Ba2Pd6SnP (R-3m, #166) by ML-r²SCAN → estimated energy band gap 0.0 eV